Estimated by a model fitted to DFT

rutile TiO2 (P42/mnm), S_O-F_i complex by estimated HSE06 (remark: shallow levels aren't counted) -> +3/+1 transition level relative to the CBM (downward) 2 eV